- KxAg1−xNbO3 (x = 0.5)/KTaxSb1−xO3 (x = 0.5) heterojunction, strained to NaNbO3 (001): an ML model of a dielectric-dependent hybrid+SOC (remark: this method failed a lab check) VBO (first layer relative to the second layer) 1.22 eV
- amorphous Mg0.5Si0.5 (ρ = 2.312 g/cm³): ML-r²SCAN+rVV10 (remark: a learned potential made the glass) Young's modulus E 77 GPa
- ordered Mg0.2Hg0.8Te (I-4), (100) slab: ML-r²SCAN+rVV10 VBM depth below vacuum 5.29 eV
- tetragonal YPO4(100)/orthorhombic BiF3(101) interface: ML-r²SCAN+rVV10 with HSE06 band edges VBO (film relative to the substrate) 0.78 eV